Approximate values from a learned model for materials that may not exist

When non-crystalline 69TeO2·19Y2O3·11.9HfO2 is calculated with ML-r2SCAN+rVV10 (remark: a learned potential made the glass), the dens. is 5.71 g/cc. We ran ML-r2SCAN+rVV10 on RuY3Se [P21/m] and found that its ΔE_f is -0.94 eV per atom. We ran ML-r²SCAN on Ga4AgMg3 [Immm] and found that its ΔE_f is -0.10 eV per atom. When Ca2TmScSeS3 [P-6m2] is calculated with ML-r²SCAN, the ΔE_f is -2.23 eV per atom.